Surrogate-model predictions

crystal, method, remark, result
film of orthorhombic Ba2ZnAs2(010) on monoclinic CuNbO3(110), ML-r²SCAN+rVV10, -, interface separation energy 1.02 J/m2
film of Cu3Au-type VIr3(100) on GdFeO3-type SrRuO3(010), ML-r²SCAN+rVV10, -, interface separation energy 5.25 J/m2
film of cubic PdCu3(110) on cubic Xe(110), ML-r²SCAN+rVV10, this method failed a lab check: work of separation, interface separation energy 0.31 J/m2
film of D019 Ti3Al(0001) on hexagonal V2AlC(0001), ML-r²SCAN+rVV10, -, interface separation energy 5.25 J/m2
film of tetragonal Rb2HgO2(101) on M-GdNbO4(110), ML-r²SCAN+rVV10, -, interface separation energy 0.87 J/m2
P63/m Nb3Te4(10-10) on Fm-3m InTe(110), ML-r²SCAN+rVV10, -, interface separation energy 1.03 J/m2
film of cubic ThN(111) on tetragonal CuAl2(110), ML-r²SCAN+rVV10, -, interface separation energy 2.92 J/m2
film of cubic BaMoO3(111) on face-centered cubic Pd(110), ML-r²SCAN+rVV10, -, interface separation energy 3.74 J/m2
film of matlockite-type PbBrF(001) on tetragonal MgH2(110), ML-r²SCAN+rVV10, -, interface separation energy 0.25 J/m2
film of orthorhombic Cu3Sn(100) on D03 LaMg3(111), ML-r²SCAN+rVV10, -, interface separation energy 2.27 J/m2
film of tetragonal CoGa3(111) on hexagonal Ti(0001), ML-r²SCAN+rVV10, -, interface separation energy 3.79 J/m2
Zn(0001) deposited on TiAl-terminated Ti3AlC(111) (antiperovskite type), ML-r²SCAN+rVV10, "this method has passed no lab check, and failed one on pairs that react", work of interfacial separation per unit area 2.73 J/m2
film of orthorhombic RuB2(110) on rhombohedral Ni3Se2(10-11), ML-r²SCAN+rVV10, -, interface separation energy 1.88 J/m2
P63/mmc Ti2GaC(0001) on Pnma Sr2Si(100), ML-r²SCAN+rVV10, this method failed a lab check: work of separation, interface separation energy 1.97 J/m2
film of cubic BaF2(110) on orthorhombic BaNb2O6(010), ML-r²SCAN+rVV10, -, interface separation energy 0.52 J/m2
film of hexagonal NbN(10-10) on cubic ScPdSb(100), ML-r²SCAN+rVV10, this method failed a lab check: work of separation, interface separation energy 1.52 J/m2
Cmcm TiSi2(010) on I4/mmm Bi2O2Se(101), ML-r²SCAN+rVV10, this method failed a lab check: work of separation, interface separation energy 1.86 J/m2
CuPd(110) on ScB2(10−11) (aluminium diboride structure), ML-r²SCAN+rVV10, "this method has passed no lab check, and failed one on pairs that react", work of interfacial separation per unit area 3.44 J/m2
film of L12 VRh3(100) on orthorhombic Bi2TeO5(100), ML-r²SCAN+rVV10, this method failed a lab check: work of separation, interface separation energy 2.16 J/m2
film of cubic FeNi3(100) on hexagonal Cd(0001), ML-r²SCAN+rVV10, -, interface separation energy 2.67 J/m2
film of orthorhombic FeAl3Si2(100) on ε-Ni3N(10-11), ML-r²SCAN+rVV10, -, interface separation energy 4.45 J/m2
Ir(001) deposited on Ti2N(111) (anti-rutile type), ML-r²SCAN+rVV10, "this method has passed no lab check, and failed one on pairs that react", work of interfacial separation per unit area 4.72 J/m2
film of face-centered cubic Pb(110) on cubic CoCr2O4(100), ML-r²SCAN+rVV10, this method failed a lab check: work of separation, interface separation energy 1.36 J/m2
film of B1 NdTe(100) on hexagonal Ta2GaC(0001), ML-r²SCAN+rVV10, -, interface separation energy 2.16 J/m2
film of face-centered cubic Au(100) on full-Heusler Co2FeSi(100), ML-r²SCAN+rVV10, -, interface separation energy 3.49 J/m2
film of tetragonal Mo3B2(100) on orthorhombic PtO2(010), ML-r²SCAN+rVV10, this method failed a lab check: work of separation, interface separation energy 4.46 J/m2
film of tetragonal CrO2(101) on rhombohedral Ti8C5(0001), ML-r²SCAN+rVV10, -, interface separation energy 5.35 J/m2
Pm-3m LaPb3(111) on Im-3m Fe(110), ML-r²SCAN+rVV10, -, interface separation energy 2.46 J/m2
Fm-3m Ni(100) on Fd-3m LuIr2(110), ML-r²SCAN+rVV10, -, interface separation energy 4.05 J/m2
film of cubic CdTe(100) on tetragonal BaZrN2(001), ML-r²SCAN+rVV10, -, interface separation energy 0.82 J/m2
Cu(111) deposited on O-terminated PdCoO2(0001) (delafossite type), ML-r²SCAN+rVV10, "this method has passed no lab check, and failed one on pairs that react", work of interfacial separation per unit area 3.05 J/m2
film of rhombohedral InSe(0001) on SnSe(100) (Pnma), ML-r²SCAN+rVV10, -, interface separation energy 0.27 J/m2